the hexagonal MoTe2(0001)/orthorhombic ScGe(010) interface was studied in ML-r2SCAN+rVV10 (remark: this method failed a lab check), where its work of separation equals 0.88 J/m².
Within ML-r2SCAN+rVV10, the trigonal TiTe2(0001)/rhombohedral CaPtF6(11-20) interface (remark: this method failed a lab check) is found to have a work of separation of 0.21 J/m².
Within ML-r2SCAN+rVV10, Fd-3m NdMg2(100) on I41/amd CaCrO4(100) (remark: this method failed a lab check) is found to have a work of separation of 2.62 J/m².
the cubic LaPd3(111)/tetragonal SrTiN2(001) interface was studied in ML-r2SCAN+rVV10 (remark: this method failed a lab check), where its work of separation equals 1.29 J/m².
Within ML-r2SCAN+rVV10, the tetragonal CaO2(001)/antifluorite Li2O(111) interface (remark: this method failed a lab check) is found to have a work of separation of 0.46 J/m².
Within ML-r2SCAN+rVV10, the Ruddlesden-Popper Ca3Ti2O7(100)/fcc Al(100) interface (remark: this method failed a lab check) is found to have a work of separation of 1.34 J/m².
Pm-3m MgPd(110) on P63/mmc BN(0001), fit 2 was studied in ML-r2SCAN+rVV10 (remark: this method failed a lab check), where its work of separation equals 0.38 J/m².
the orthorhombic YAlO3(001)/tetragonal HfO2(001) interface was studied in ML-r2SCAN+rVV10 (remark: this method failed a lab check), where its work of separation equals 2.69 J/m².
the CsCl-type NdZn(110)/orthorhombic SrCO3(001) interface, fit 4 was studied in ML-r2SCAN+rVV10 (remark: this method failed a lab check), where its work of separation equals 0.79 J/m².
Within ML-r2SCAN+rVV10, R-3m NaLuS2(10-14) on Fddd Ag2SO4(011) (remark: this method failed a lab check) is found to have a work of separation of 0.99 J/m².
the L12 ThRh3(100)/orthorhombic Mg2SiO4(010) interface was studied in ML-r2SCAN+rVV10 (remark: this method failed a lab check), where its work of separation equals 1.67 J/m².
the cubic PbTe(100)/trigonal AlPO4(0001) interface was studied in ML-r2SCAN+rVV10 (remark: this method failed a lab check), where its work of separation equals 0.83 J/m².
the orthorhombic CaTi2O4(001)/rhombohedral KNdTe2(10-14) interface was studied in ML-r2SCAN+rVV10 (remark: this method failed a lab check), where its work of separation equals 0.94 J/m².
the hexagonal Na3As(0001)/cubic PbSe(100) interface was studied in ML-r2SCAN+rVV10 (remark: this method failed a lab check), where its work of separation equals 0.60 J/m².
R-3m NaYS2(10-14) on Pnma SrZnO2(001) was studied in ML-r2SCAN+rVV10 (remark: this method failed a lab check), where its work of separation equals 1.14 J/m².
the hexagonal BeO(11-20)/tetragonal Ga2AsP(100) [zincblende (110)] interface was studied in ML-r2SCAN+rVV10 (remark: this method failed a lab check), where its work of separation equals 0.37 J/m².
Within ML-r2SCAN+rVV10, the tetragonal Hf3Te2(001)/tetragonal BaHfN2(001) interface (remark: this method failed a lab check) is found to have a work of separation of 0.51 J/m².
the tetragonal Pt3Ge(211)/hexagonal InGaO3(0001) interface was studied in ML-r2SCAN+rVV10 (remark: this method failed a lab check), where its work of separation equals 1.45 J/m².
Within ML-r2SCAN+rVV10, Fm-3m TiN(100) on R-3m MoB2(10-14) (remark: this method failed a lab check) is found to have a work of separation of 2.19 J/m².
Within ML-r2SCAN+rVV10, the trigonal BiPO4(10-10)/tetragonal BaTiO3(100) interface (remark: this method failed a lab check) is found to have a work of separation of 0.78 J/m².
Within ML-r2SCAN+rVV10, the cubic GeTe(110)/rhombohedral GeTe(11-20) interface (remark: this method failed a lab check) is found to have a work of separation of 0.61 J/m².
the MAX-phase Ti2AlN(0001)/cubic PmPo(100) interface was studied in ML-r2SCAN+rVV10 (remark: this method failed a lab check), where its work of separation equals 2.25 J/m².
the tetragonal YPO4(110)/cubic C(100) interface, fit 2 was studied in ML-r2SCAN+rVV10 (remark: this method failed a lab check), where its work of separation equals 1.06 J/m².
the rhombohedral InSe(0001)/TiO2(100) (P42/mnm) interface was studied in ML-r2SCAN+rVV10 (remark: this method failed a lab check), where its work of separation equals 0.20 J/m².